Zn–As–Te–Se glass (12 at.% Zn, 9 at.% As, 29 at.% Te and 50 at.% Se)
functional: ML-r²SCAN with HSE06's shift
remark: a learned potential made the glass; this method failed a lab check
estimated Tauc gap: 0.94 eV

La–As–Sb–B glass (29 at.% La, 9 at.% As, 16 at.% Sb and 46 at.% B)
functional: ML-r²SCAN with HSE06's shift
remark: a learned potential made the glass; this method failed a lab check
estimated Tauc gap: 1.96 eV

amorphous La57Si30Zr13 oxynitride with 31% N
functional: ML-r²SCAN with HSE06's shift
remark: a learned potential made the glass; this method failed a lab check
estimated Tauc gap: 3.70 eV

amorphous La63Ta37 oxide
functional: ML-r²SCAN with HSE06's shift
remark: a learned potential made the glass; this method failed a lab check
estimated Tauc gap: 5.14 eV